Output of a DFT surrogate for real and hypothetical materials (not first-principles results):

We ran ML-r2SCAN+rVV10 on PdS₂ (2L) (remark: this method failed a lab check) and found that its work of separation W_sep is 0.400 J/m^2.

When MnGa₂S₄ (2L) is calculated with ML-r2SCAN+rVV10 (remark: this method failed a lab check), the work of separation W_sep is 0.298 J/m^2.

We ran ML-r2SCAN+rVV10 on TiVSe₄ (2L) (remark: this method failed a lab check) and found that its work of separation W_sep is 0.349 J/m^2.

When CrSbSe₄ (2L) is calculated with ML-r2SCAN+rVV10 (remark: this method failed a lab check), the work of separation W_sep is 0.304 J/m^2.

When bilayer SbS2 is calculated with ML-r2SCAN+rVV10 (remark: this method failed a lab check), the work of separation W_sep is 0.318 J/m^2.

We ran ML-r2SCAN+rVV10 on bilayer Ga2Te5 (remark: this method failed a lab check) and found that its work of separation W_sep is 0.280 J/m^2.

We ran ML-r2SCAN+rVV10 on Hf₃S₂ (2L) (remark: this method failed a lab check) and found that its work of separation W_sep is 0.496 J/m^2.

We ran ML-r2SCAN+rVV10 on bilayer VTe2 (remark: this method failed a lab check) and found that its work of separation W_sep is 0.361 J/m^2.

We ran ML-r2SCAN+rVV10 on GdCl₂ (2L) (remark: this method failed a lab check) and found that its work of separation W_sep is 0.217 J/m^2.

We ran ML-r2SCAN+rVV10 on bilayer CrGeSe (remark: this method failed a lab check) and found that its work of separation W_sep is 0.409 J/m^2.

We ran ML-r2SCAN+rVV10 on bilayer CuC3NH4I (remark: this method failed a lab check) and found that its work of separation W_sep is 0.224 J/m^2.

We ran ML-r2SCAN+rVV10 on bilayer ZrI2 (remark: this method failed a lab check) and found that its work of separation W_sep is 0.250 J/m^2.

When CrGeTe₃ (2L) is calculated with ML-r2SCAN+rVV10 (remark: this method failed a lab check), the work of separation W_sep is 0.286 J/m^2.

When HfTeSe₄ (2L) is calculated with ML-r2SCAN+rVV10 (remark: this method failed a lab check), the work of separation W_sep is 0.276 J/m^2.

We ran ML-r2SCAN+rVV10 on V₂Te₂O₇F₂ (2L) (remark: this method failed a lab check) and found that its work of separation W_sep is 0.795 J/m^2.

We ran ML-r2SCAN+rVV10 on bilayer FeCl2 (remark: this method failed a lab check) and found that its work of separation W_sep is 0.207 J/m^2.

When MnAsSe₄ (2L) is calculated with ML-r2SCAN+rVV10 (remark: this method failed a lab check), the work of separation W_sep is 0.334 J/m^2.

When BiSe₂ (2L) is calculated with ML-r2SCAN+rVV10 (remark: this method failed a lab check), the work of separation W_sep is 0.338 J/m^2.

When ZnCoTe₄ (2L) is calculated with ML-r2SCAN+rVV10 (remark: this method failed a lab check), the work of separation W_sep is 0.571 J/m^2.

When bilayer Ta2LiSe4 is calculated with ML-r2SCAN+rVV10 (remark: this method failed a lab check), the work of separation W_sep is 0.378 J/m^2.

When PtBr₄ (2L) is calculated with ML-r2SCAN+rVV10 (remark: this method failed a lab check), the work of separation W_sep is 0.235 J/m^2.

We ran ML-r2SCAN+rVV10 on bilayer CdBi2S4 (remark: this method failed a lab check) and found that its work of separation W_sep is 0.409 J/m^2.

When NbTe₂I₂ (2L) is calculated with ML-r2SCAN+rVV10 (remark: this method failed a lab check), the work of separation W_sep is 0.238 J/m^2.

We ran ML-r2SCAN+rVV10 on bilayer PbBi2Te4 (remark: this method failed a lab check) and found that its work of separation W_sep is 0.307 J/m^2.